## tetragonal Ca3In2Sn (P4/mmm)
ML-r²SCAN results
lightness (L*): 83

## hexagonal ScV6Sn6 (P6/mmm)
ML-r²SCAN results
lightness (L*): 73

## hexagonal Ba2Ag3Mg6 (P-62m)
ML-r²SCAN results
lightness (L*): 89

## orthorhombic Nb2Pd8As (Immm)
ML-r²SCAN results
lightness (L*): 80

## CrSc6S4 (Cmcm)
ML-r²SCAN results
lightness (L*): 73

## hexagonal ULaGa (P63/mmc)
ML-r²SCAN results
lightness (L*): 83

## tetragonal Sc4Ru3Al (P4/mmm)
ML-r²SCAN results
lightness (L*): 74

## tetragonal YPt2CaGa2 (P4mm)
ML-r²SCAN results
lightness (L*): 80

## monoclinic Zr2Mo3Co2 (C2/m)
ML-r²SCAN results
lightness (L*): 82

## Ca2Pt3Al9 (Cmcm)
ML-r²SCAN results
lightness (L*): 78

## rhombohedral Gd8P3OS4 (R-3m)
ML-r²SCAN results
lightness (L*): 51

## tetragonal VIr4 (I4/m)
ML-r²SCAN results
lightness (L*): 87

## PtRh5O8 (F-43m)
ML-r²SCAN results
lightness (L*): 63

## trigonal Mg4Rh2Zn3 (P-3m1)
ML-r²SCAN results
lightness (L*): 75

## tetragonal Y2Al2Ge2C (I4/mmm)
ML-r²SCAN results
lightness (L*): 76

## tetragonal Ba2Pt3ZnSn4 (P-4m2)
ML-r²SCAN results
lightness (L*): 80